rutile-type IrO$_2$(100) covered by Ta(110); ML-r2SCAN+rVV10 (remark: this method failed a lab check); work of separation: 5.78 J/m²
Al-terminated 211 MAX-type Ti$_2$AlN(0001) covered by Cu(001); ML-r2SCAN+rVV10 (remark: this method failed a lab check); work of separation: 3.48 J/m²
trigonal boria-type B$_2$O$_3$(01$\bar{1}$1) covered by In(101); ML-r2SCAN+rVV10 (remark: this method failed a lab check); work of separation: 0.22 J/m²
CrB-type NbB(111) covered by Pb(111); ML-r2SCAN+rVV10 (remark: this method failed a lab check); work of separation: 1.86 J/m²
X1 oxyorthosilicate-type La$_2$SiO$_5$($\bar{1}$01) covered by Ag(001); ML-r2SCAN+rVV10 (remark: this method failed a lab check); work of separation: 0.73 J/m²
CrB-type VB(111) covered by Sr(001); ML-r2SCAN+rVV10 (remark: this method failed a lab check); work of separation: 1.88 J/m²
Ti-terminated Mn5Si3-type Ti$_5$Si$_3$(10$\bar{1}$1) covered by TiN(001); ML-r2SCAN+rVV10 (remark: this method failed a lab check); work of separation: 2.15 J/m²
Ag(111) on RuO2(101) (rutile structure); ML-r2SCAN+rVV10 (remark: this method failed a lab check); work of separation: 1.31 J/m²
fluorite-type NiSi$_2$(111) covered by Sb(0001); ML-r2SCAN+rVV10 (remark: this method failed a lab check); work of separation: 0.76 J/m²
Ti-terminated tetragonal perovskite-type PbTiO$_3$(100) covered by Ta(110); ML-r2SCAN+rVV10 (remark: this method failed a lab check); work of separation: 2.63 J/m²
Si$_3$N$_4$(10$\bar{1}$0) (α-silicon nitride type) covered by Ta(110); ML-r2SCAN+rVV10 (remark: this method failed a lab check); work of separation: 3.61 J/m²
rhombohedral trifluoride-type AlF$_3$(01$\bar{1}$2) covered by Ir(001); ML-r2SCAN+rVV10 (remark: this method failed a lab check); work of separation: 0.46 J/m²
rock salt-type HfN(001) covered by Pb(001); ML-r2SCAN+rVV10 (remark: this method failed a lab check); work of separation: 1.39 J/m²
CrB-type TaB(101) covered by Ir(111); ML-r2SCAN+rVV10 (remark: this method failed a lab check); work of separation: 5.01 J/m²
wurtzite-type ZnO(10$\bar{1}$0) covered by W(110); ML-r2SCAN+rVV10 (remark: this method failed a lab check); work of separation: 2.40 J/m²
Mo-terminated rhombohedral MoB2-type MoB$_2$(0001) covered by Ag(111); ML-r2SCAN+rVV10 (remark: this method failed a lab check); work of separation: 3.09 J/m²
rock salt-type KBr(001) covered by RuAl(110); ML-r2SCAN+rVV10 (remark: this method failed a lab check); work of separation: 0.46 J/m²
rutile-type IrO$_2$(100) covered by Sc(0001); ML-r2SCAN+rVV10 (remark: this method failed a lab check); work of separation: 6.22 J/m²
δ-MoN-type MoN(10$\bar{1}$0) covered by Bi(0001); ML-r2SCAN+rVV10 (remark: this method failed a lab check); work of separation: 0.63 J/m²
Ta-terminated 211 MAX-type Ta$_2$AlC(0001) covered by Sb(0001); ML-r2SCAN+rVV10 (remark: this method failed a lab check); work of separation: 2.11 J/m²
B-type pentoxide-type Nb$_2$O$_5$(110) covered by Ag(111); ML-r2SCAN+rVV10 (remark: this method failed a lab check); work of separation: 0.74 J/m²
Co2Si-type Ni$_2$Si(100) covered by Be(0001); ML-r2SCAN+rVV10 (remark: this method failed a lab check); work of separation: 3.37 J/m²
rhombohedral perovskite-type LaAlO$_3$(11$\bar{2}$0) covered by Au(001); ML-r2SCAN+rVV10 (remark: this method failed a lab check); work of separation: 0.92 J/m²
anti-CdI2-type Ta$_2$C(01$\bar{1}$1) covered by Au(111); ML-r2SCAN+rVV10 (remark: this method failed a lab check); work of separation: 3.04 J/m²